Neural-network predictions for real and hypothetical materials

* Bi<sub>8</sub>RuGe<sub>7</sub>O<sub>28</sub> (P-1): ML-HSE estimated band gap 2.5 eV
* RuPd<sub>2</sub>Zn<sub>2</sub> (P-3m1): ML-HSE estimated band gap 0.0 eV
* MgIn<sub>5</sub>S<sub>8</sub> (R-3m): ML-HSE estimated band gap 0.0 eV
* RbKNaTlF<sub>6</sub> (P2<sub>1</sub>/c): ML-HSE estimated band gap 5.7 eV
* Mo<sub>6</sub>Ni<sub>3</sub>GeN<sub>2</sub> (C2): ML-HSE estimated band gap 0.0 eV
* Ba<sub>4</sub>Ga<sub>2</sub>O<sub>7</sub> (P2<sub>1</sub>/c): ML-HSE estimated band gap 5.0 eV
* In<sub>5</sub>Pt<sub>2</sub>Sn (I4/mmm): ML-HSE estimated band gap 0.0 eV
* Sr<sub>2</sub>CaSnTe<sub>4</sub> (P2/m): ML-HSE estimated band gap 2.1 eV
* Mg2ZnAg6Ge3S12 (P-1): ML-HSE estimated band gap 2.3 eV
* Fe<sub>3</sub>Ni<sub>12</sub>Tl (P4/mmm): ML-HSE estimated band gap 0.0 eV
* KIH (C2/m): ML-HSE estimated band gap 5.2 eV
* RaPb<sub>2</sub>O<sub>3</sub> (Pnma): ML-DD-r²SCANH with spin-orbit coupling estimated band gap 3.1 eV
* AgUCl<sub>6</sub> (C2/m): ML-HSE estimated band gap 2.4 eV
* Gd<sub>4</sub>CoI<sub>5</sub> (I-42m): ML-HSE estimated band gap 0.3 eV
* Ti<sub>7</sub>Nb<sub>2</sub>C<sub>4</sub>N<sub>6</sub> (P-3m1): ML-HSE estimated band gap 0.0 eV
* Ti<sub>14</sub>TeH<sub>20</sub>O<sub>6</sub> (Pm): ML-HSE estimated band gap 0.0 eV